Predictions of a model fitted to DFT for known or invented materials (not calculations)

With ML-r²SCAN, we obtain for Ga9Au2Sn (P4/mmm) a bulk modulus under hydrostatic loading of 70 GPa.
With ML-r²SCAN, we obtain for orthorhombic BaAgScTe2S (Cmcm, No. 63) a bulk modulus under hydrostatic loading of 48 GPa.
Calculations on orthorhombic BaGa8Cu3Ag16 (Cmmm, No. 65) with ML-r²SCAN yield a bulk modulus under hydrostatic loading of 88 GPa.
Calculations on orthorhombic Sr2YBiCu2O7 (Ima2, No. 46) with ML-r²SCAN yield a bulk modulus under hydrostatic loading of 112 GPa.